Neural-network predictions for possibly hypothetical materials (not simulated directly).

Q: What does ML-r2SCAN+rVV10 give for Ba3PbSSe3 (Pm-3m)?
A: The rigidity modulus is 24.7 GPa.

Task: estimate the ML-r2SCAN+rVV10 result for H4N5 (Pmma).
Answer: rigidity modulus 10.5 GPa

Task: estimate the ML-r²SCAN result for Ga2GeNi2O4S6Sr (R-3).
Answer: rigidity modulus 35.7 GPa

Q: What does ML-r²SCAN give for AgBa2Li12O12 (Pmm2)?
A: The rigidity modulus is 42.8 GPa.